Estimates, from a fitted model

For each compound: ML-estimated band gap energy [eV]; ML-estimated Young modulus [gigapascals]; ML-estimated mean atomic volume [Å³ per atom]; ML-estimated enthalpy of formation from the elements [eV per atom]
Ag2BeS4Si = 3.54, 68, 18.95, -0.68
Cu0.8634Au0.0176Ga5.544Se7.575 = 1.87, 62, 23.8, -0.73
BiI0.3Br2.7 = 2.43, 18, 35.3, -0.68
Zn0.98Cd0.02O = 3.15, 110, 12.12, -1.79
C1 F1 I3 = 2.69, 12, 33.0, -0.20
Zn0.87Be0.13Se = 2.94, 80, 21.9, -0.88
Br1 K4 O3 Rh1 = 1.76, 34, 23.0, -1.57
Ga1 Rb1 Se2 (C2/c) = 2.74, 28, 30.3, -1.13
Cu1 Ge1 Se2 = 1.25, 62, 22.3, -0.31
BiI0.42Br0.58O = 1.87, 54, 22.4, -1.11
Cc Cs3Nb2AsO11 = 3.71, 50, 18.80, -2.20
Hg1 La1 Rb1 Se3 = 2.47, 37, 31.2, -1.41
Zn0.09In0.95As0.91S0.05 = 0.57, 68, 27.4, -0.30
Ba4 Fe1 O1 Sb1 = 0.33, 38, 33.8, -1.21
Al3 Gd3 N4 O19 Sn2 = 3.85, 120, 11.99, -2.27
Cs2 La2 O10 Ti3 = 3.49, 130, 14.43, -3.29